Surrogate-model predictions

Crystal & Space group & System & Functional & Result \\
\hline
α-Al2O3 & - & Ta_Al substitutional defect in the first coordination shell of a vacancy left by a missing Al atom & estimated HSE06 & Fermi-level-dependent binding energy at the conduction band's bottom -0.91 eV \\
wurtzite BeO & P63mc & Ga at a site normally held by Be directly beside a single Re atom replacing Be & ML-estimated HSE06 & reaction energy gain for Ga_Be(-1) + Re_Be(0) → Ga_Be–Re_Be(-1) 1.49 eV \\
α-quartz SiO2 & - & S on O's site next to interstitial F & ML-predicted HSE06 & binding energy for E_F pinned at mid-gap 0.57 eV \\
silicon & - & selenium in place of one silicon atom next to a manganese interstitial & ML-HSE06 & binding energy for Se_Si(+1) + Mn_i(+1) → Se_Si–Mn_i(+2) 0.42 eV \\